Compound & Space group & System & Theory & Remark & (+1/0) CTL below the CBM [eV] \\
\hline
La3CuGeO7 & P43 & Ge on La's site & ML-r2SCAN with HSE06 band edges & further charges may be stable & 2.53 \\